InHf9TaO21 (P-1) by ML-r2SCAN meta-GGA → static εr 25
CdZnTe2(001)–PdPb2 interface by ML-r2SCAN meta-GGA → γ_int 0.4 J m-2
GaHfPS6 (C2/m) by ML-r²SCAN+rVV10 → formation enthalpy -0.9 eV atom⁻¹
Gd2Ge2O7 (P-1), Ge migration by the vacancy mechanism, charge: 3, path: the easiest by ML-HSE06 on a learned potential's paths → migration barrier 1.6 eV
V4AuAl3 (#71) by ML-r2SCAN meta-GGA → estimated bandgap energy 0.0 eV
Sr2HgS2 (P4/nmm) by ML-r²SCAN+rVV10 → estimated bandgap energy 0.7 eV
monolayer α-In2Se3 (tetrahedral In down) on Bi(0001) by ML-r²SCAN+rVV10 → unrelaxed W_sep 0.2 J m-2
Bi2Te2Se (R-3m), Ni on Bi's site by ML-r²SCAN+rVV10 with HSE06 band edges (remark: further charges may be stable) → (+/0) level relative to the valence band maximum 0.0 eV